According to ML-r²SCAN+rVV10, BeIn$_{2}$Te$_{4}$ (space group No. 111) has an estimated volumetric deformation potential of the energy gap of -0.32 eV.

According to ML-r²SCAN+rVV10, Be$_{3}$SbN (space group No. 194) has an estimated volumetric deformation potential of the energy gap of 0.27 eV.

At the ML-r²SCAN+U+rVV10 level, caesium nickel chloride (CsNiCl$_{3}$) (space group No. 194) shows an estimated volumetric deformation potential of the energy gap of 0.66 eV.

According to ML-r²SCAN+rVV10, RbScS$_{2}$ (space group No. 25) has an estimated volumetric deformation potential of the energy gap of 1.69 eV.

According to ML-r2SCAN meta-GGA, LiPd$_{2}$O$_{3}$ (space group No. 166) has an estimated volumetric deformation potential of the energy gap of 0.08 eV.

At the ML-r2SCAN meta-GGA level, Sr$_{4}$Cu$_{2}$WMoO$_{12}$ (space group No. 83) shows an estimated volumetric deformation potential of the energy gap of 3.20 eV.

According to ML-r2SCAN meta-GGA, BaY$_{2}$S$_{4}$ (space group No. 62) has an estimated volumetric deformation potential of the energy gap of 2.36 eV.

At the ML-r2SCAN meta-GGA level, BaCrS$_{2}$F (space group No. 11) shows an estimated volumetric deformation potential of the energy gap of 0.10 eV.

According to ML-r²SCAN+rVV10, AlGa$_{7}$Ge$_{4}$S$_{4}$ (space group No. 45) has an estimated volumetric deformation potential of the energy gap of -4.42 eV.

According to ML-r2SCAN meta-GGA, CaVO$_{2}$ (space group No. 65) has an estimated volumetric deformation potential of the energy gap of 0.77 eV.

At the ML-r2SCAN meta-GGA level, YScGeO$_{5}$ (space group No. 15) shows an estimated volumetric deformation potential of the energy gap of -3.55 eV.

According to ML-r²SCAN+rVV10, K$_{2}$AgI$_{3}$ (space group No. 148) has an estimated volumetric deformation potential of the energy gap of -1.06 eV.

At the ML-r²SCAN+U level, Cu2ZnO4 (space group Fd-3m) shows an estimated volumetric deformation potential of the energy gap of -0.70 eV.

At the ML-r²SCAN+rVV10 level, TlKSe (space group No. 62) shows an estimated volumetric deformation potential of the energy gap of 0.86 eV.

According to ML-r²SCAN+U, LiFeF$_{3}$ (space group No. 11) has an estimated volumetric deformation potential of the energy gap of -1.60 eV.

At the ML-r2SCAN meta-GGA level, Cd$_{8}$Se$_{7}$S (space group No. 216) shows an estimated volumetric deformation potential of the energy gap of -2.36 eV.

At the ML-r²SCAN+rVV10 level, chromium(VI) sulfide (CrS$_{3}$) (space group No. 14) shows an estimated volumetric deformation potential of the energy gap of 1.84 eV.

At the ML-r²SCAN+rVV10 level, Cu$_{3}$InTiSe$_{4}$ (space group No. 215) shows an estimated volumetric deformation potential of the energy gap of 0.75 eV.

At the ML-r²SCAN+rVV10 level, K$_{4}$SrV$_{2}$S$_{8}$ (space group No. 72) shows an estimated volumetric deformation potential of the energy gap of 0.78 eV.

At the ML-r²SCAN+rVV10 level, C$_{11}$H$_{12}$F$_{3}$NO$_{2}$ (space group No. 4) shows an estimated volumetric deformation potential of the energy gap of 0.90 eV.

At the ML-r²SCAN+rVV10 level, Ba2TbAlSe5 (space group Cmc21) (remark: 4f levels left out) shows an estimated volumetric deformation potential of the energy gap of 2.24 eV.

According to ML-r2SCAN meta-GGA, Ba$_{6}$Y$_{2}$W$_{3}$O$_{18}$ (space group No. 166) has an estimated volumetric deformation potential of the energy gap of -0.17 eV.

At the ML-r2SCAN meta-GGA level, lead(II) orthovanadate (Pb$_{3}$V$_{2}$O$_{8}$) (space group No. 5) shows an estimated volumetric deformation potential of the energy gap of 1.65 eV.

At the ML-r2SCAN meta-GGA level, LiHoTe2 (space group R-3m) (remark: 4f levels left out) shows an estimated volumetric deformation potential of the energy gap of 3.88 eV.

At the ML-r2SCAN meta-GGA level, Bi$_{3}$In$_{5}$O$_{12}$ (space group No. 230) shows an estimated volumetric deformation potential of the energy gap of -0.64 eV.

According to ML-r2SCAN meta-GGA, Ag2CdSiTe2S2 (space group Fmm2) has an estimated volumetric deformation potential of the energy gap of -1.69 eV.

According to ML-r2SCAN meta-GGA, Li$_{3}$(HF)$_{2}$(HSO$_{4}$)(SO$_{4}$) (space group No. 5) has an estimated volumetric deformation potential of the energy gap of -3.51 eV.

At the ML-r2SCAN meta-GGA level, Ca$_{2}$Zn$_{3}$Co$_{5}$S$_{5}$N$_{5}$ (space group No. 57) shows an estimated volumetric deformation potential of the energy gap of 0.84 eV.

According to ML-r2SCAN meta-GGA, Mg7Si2O8(OH)6 (space group P63) has an estimated volumetric deformation potential of the energy gap of -6.46 eV.

At the ML-r2SCAN meta-GGA level, Gd$_{3}$MnGaS$_{7}$ (space group No. 173) shows an estimated volumetric deformation potential of the energy gap of 0.37 eV.

At the ML-r²SCAN+rVV10 level, P$_{3}$H$_{24}$W$_{2}$C$_{21}$O$_{12}$ (space group No. 129) shows an estimated volumetric deformation potential of the energy gap of 0.51 eV.

At the ML-r2SCAN meta-GGA level, ErCuO3 (space group R-3c) (remark: 4f levels left out) shows an estimated volumetric deformation potential of the energy gap of 0.08 eV.